# Values estimated by a neural network (not simulated directly)

With ML-HSE06, we obtain for the point defect O(Te) in ordered Mg0.25Cd0.25Zn0.5Te in I-42m (remark: further charges may be stable) a (0/-) CTL above the VBM of 1.97 eV. Calculations on the point defect Si(P) in Sr3AlP3 in Cmce with ML-r²SCAN+rVV10 with HSE06 band edges (remark: further charges may be stable) yield a (0/-) CTL above the VBM of 0.84 eV. With ML-r²SCAN+rVV10 with HSE06 band edges, we obtain for the point defect Mg(Cu) in copper(I) dicyanamide (CuC2N3) in Cmcm (remark: further charges may be stable) a (0/-) CTL above the VBM of 3.36 eV. With ML-HSE06, we obtain for B on Se's site in Ag3AsSe4 in Pmn21 (remark: further charges may be stable) a (0/-) CTL above the VBM of 0.54 eV. With ML-r²SCAN with HSE06 band edges, we obtain for the point defect V(S) in AgPtAsS2 in Cmc2_1 (remark: further charges may be stable) a (0/-) CTL above the VBM of 0.42 eV. Calculations on the point defect O(Cl) in K3ReClF6 in P4/mbm with ML-DD-RSH-CAM (remark: further charges may be stable) yield a (0/-) CTL above the VBM of 5.07 eV. Calculations on the point defect N(O) in zinc silicate-II with ML-HSE06 (remark: further charges may be stable) yield a (0/-) CTL above the VBM of 2.99 eV. With ML-r²SCAN with HSE06 band edges, we obtain for the point defect Si(O) in KH2AsO3 in P2_1/c (remark: further charges may be stable) a (0/-) CTL above the VBM of 3.79 eV. Calculations on the point defect Al(Ge) in germanium disulfide (GeS2) in Fdd2 with ML-HSE06 (remark: further charges may be stable) yield a (0/-) CTL above the VBM of 0.78 eV. With ML-HSE06, we obtain for the point defect Sn(Bi) in Nb2Co2InBi in I-42d (remark: further charges may be stable) a (0/-) CTL above the VBM of 0.03 eV. With ML-r²SCAN with HSE06 band edges, we obtain for the point defect P(In) in ordered In0.75Al0.25P in I-42m (remark: further charges may be stable) a (0/-) CTL above the VBM of 1.83 eV. Calculations on the point defect V(S) in MgBaS2 in P-4m2 with ML-DD-RSH-CAM (remark: further charges may be stable) yield a (0/-) CTL above the VBM of 4.18 eV. Calculations on the point defect V(H) in Al(NO3)3·6H2O in C2/c with ML-HSE06 (remark: further charges may be stable) yield a (0/-) CTL above the VBM of 2.50 eV. With ML-r²SCAN+rVV10 with HSE06 band edges, we obtain for the point defect S(F) in vanadium oxytrifluoride (VOF3) in P2_1/c (remark: further charges may be stable) a (0/-) CTL above the VBM of 4.41 eV. Calculations on the point defect La(Sr) in Rb6Ra2SrCl12 in P-1 with ML-HSE06 (remark: further charges may be stable) yield a (0/-) CTL above the VBM of 6.27 eV. With ML-r²SCAN with HSE06 band edges, we obtain for the point defect Si(B) in Ba2CaBN3 in P4/mmm (remark: further charges may be stable) a (0/-) CTL above the VBM of 0.51 eV.